Rough figures, taken from calculations and perturbed at random.

Approximate HSE puts the partition energy E_part (in In₀.₅Al₀.₅P − in In₀.₅Ga₀.₅P) for substitutional Se on the P site at the In₀.₅Al₀.₅P/In₀.₅Ga₀.₅P(001) interface (1.55 x 10^14 cm^-2) at 0.02 eV.
The approximate HSE number for the impurity energy in bulk Si₀.₅Ge₀.₅ relative to bulk silicon of the Si₀.₅Ge₀.₅/Si(110) heterojunction with Na incorporated interstitially at the interface (1.19 x 10^14 cm^-2) (remark: the alloy is an ordered stand-in) is about -0.2 eV.
In approximate r²SCAN, the impurity energy in bulk Si₀.₅Ge₀.₅ relative to bulk silicon associated with the Si₀.₅Ge₀.₅/Si(111) heterojunction with S on an interfacial Ge or Si site (1.95 x 10^14 cm^-2) (remark: the alloy is an ordered stand-in) is 0.09 eV.
The approximate HSE prediction for the partition energy E_part (in Al₀.₂₅Ga₀.₇₅As − in GaAs) of substitutional Sb on the As site at the Al₀.₂₅Ga₀.₇₅As/GaAs(001) interface (1.56 x 10^14 cm^-2) is about -0.04 eV.
In the approximate HSE description of a substitutional Si impurity (Al or Ga site) at the Al₀.₅Ga₀.₅As/GaAs(001) interface (1.56 x 10^14 cm^-2), the partition energy E_part (in Al₀.₅Ga₀.₅As − in GaAs) is 0.05 eV.
If approximate HSE is used for a substitutional Fe impurity (Al or Ga site) at the AlAs/GaAs(001) interface (1.56 x 10^14 cm^-2), the resulting partition energy E_part (in AlAs − in GaAs) is about 0.0 eV.
For Ga in place of Ge or Si at the interface of Si0.75Ge0.25 on Si(001) (1.69×10¹⁴ per cm²) (remark: the alloy is an ordered stand-in), the approximate r²SCAN impurity energy in bulk Si₀.₇₅Ge₀.₂₅ relative to bulk silicon is about -0.22 eV.
Based on approximate r²SCAN, the partition energy E_part (in Al₀.₂₅Ga₀.₇₅As − in GaAs) for a substitutional Ge impurity (Al or Ga site) at the Al₀.₂₅Ga₀.₇₅As/GaAs(001) interface (1.56 x 10^14 cm^-2) is estimated at about -0.01 eV.
Within the approximate r²SCAN approximation, the partition energy E_part (in In₀.₅Al₀.₅As − in In₀.₅Ga₀.₅As) for Cl as an interstitial at the interface of In0.5Al0.5As on In0.5Ga0.5As(001) (1.44×10¹⁴ per cm²) takes the value -0.1 eV.
[approximate HSE] The partition energy E_part (in AlN − in GaN) for substitutional O on the N site at the AlN/GaN(0001) interface (2.85 x 10^14 cm^-2) is about 0.6 eV.
The approximate HSE number for the partition energy E_part (in AlAs − in GaAs) of a substitutional In impurity (Al or Ga site) at the AlAs/GaAs(001) interface (1.56 x 10^14 cm^-2) is about -0.02 eV.
The value we adopt for the approximate r²SCAN partition energy E_part (in Al₀.₅Ga₀.₅As − in GaAs) of a substitutional Cd impurity (Al or Ga site) at the Al₀.₅Ga₀.₅As/GaAs(001) interface (1.56 x 10^14 cm^-2) is 0.17 eV.
What does approximate r²SCAN give for the partition energy E_part (in Al₀.₂₅Ga₀.₇₅N − in GaN) of Cl as an interstitial at the interface of Al0.25Ga0.75N on GaN(0001) (2.85×10¹⁴ per cm²) (remark: a nearly equal site gives another shift)? 0.01 eV.
In approximate HSE, the partition energy E_part (in In₀.₅Al₀.₅As − in InP) associated with a substitutional Ga impurity (Al or In site) at the In₀.₅Al₀.₅As/InP(001) interface (1.43 x 10^14 cm^-2) is about -0.03 eV.
